Crystal & Symmetry & Method & Result \\
\hline
MgCo$_{2}$Cl$_{6}$ & P$\bar{3}$1m, trigonal & ML-r2SCAN+U+rVV10 & hole mass 4.1 m_e \\
Pt$_{5}$Ga$_{3}$ deposited on GaP(001) & - & ML-r2SCAN & interface energy 0.61 J/m² \\
Mn5Si & Pmmn & ML-r2SCAN & bulk modulus 88 GPa \\
Y$_{2}$Rh$_{5}$InSi$_{2}$ & P4/mbm, tetragonal & ML-r2SCAN & plasma frequency 3.49 eV \\